Estimates, from a fitted model

For each compound: ML-estimated room-temperature thermal conductivity [W/(cm K)]; ML-estimated bulk modulus [gigapascals]; ML-estimated θ_D [K]; ML-estimated melting point [kelvin]; ML-estimated linear thermal expansion coefficient [10⁻⁶ K⁻¹]
Ho0.612Bi0.068Mn0.3InSe2 = 0.0074 44 186 1200 13.3
Eu0.9Sr0.1Pb3 = 0.132 42 136 1000 20.7
Yb5Se4 = 0.0215 57 228 2000 15.7
K12B6Cd5O20 = 0.0181 49 293 1200 18.8
Zn0.41Mn2.59P2 = 0.053 90 408 1400 14.9
ordered ZnTe0.25Se0.75 = 0.063 62 261 1700 8.1
K2EuPrF8 = 0.0221 56 303 1300 17.5
Ta4GeTe4 = 0.0155 44 174 1500 11.3